Every entry in this file is a machine-learned estimate of what the listed functional would return, not a calculated or measured result. Some random noise has been added.

The short answer is that the ML-estimated r2SCAN dopant segregation energy (best interface site relative to the semiconductor interior, negative if the interface is preferred) for an interface between WSi2 and Si(001) containing Bi at a site normally held by Si (remark: an idealized interface) is -0.75 eV.
As for an interface between Er3Si5 and Si(110) containing substitutional Sn (remark: an idealized interface), the minimum segregation energy (interface minus semiconductor interior, at the most favourable site) with ML-estimated r2SCAN comes out at -0.1 eV.
The interfacial dopant segregation energy that ML-estimated r2SCAN assigns to the TaRu/Si(111) heterointerface hosting C on a host lattice site (remark: an idealized interface) is -0.4 eV.
The ML-estimated r2SCAN result for the interface segregation energy (lowest-energy interface site minus semiconductor bulk site) of one Ni atom in an interstitial position at the Mo3Ge/Si(111) interface (remark: an idealized interface) is -1.7 eV.
The value we adopt for the ML-estimated r2SCAN interfacial segregation energy (energy at the preferred interface site, taking the semiconductor interior as zero) of the RuO2/SiGe(110) interface with Bi at a site normally held by Si (remark: an idealized interface) is about -0.8 eV.
Q: What is the ML-estimated r2SCAN minimum segregation energy (interface minus semiconductor interior, at the most favourable site) for an interstitial Mn atom at the plane of contact between Zr2Si and Si(111) (remark: an idealized interface)? A: about -1.9 eV.
Property: dopant segregation energy (best interface site relative to the semiconductor interior, negative if the interface is preferred); system: B on a host lattice site at the buried interface of NiAl-covered Si(110) (remark: an idealized interface); ML-estimated r2SCAN value: -0.4 eV.
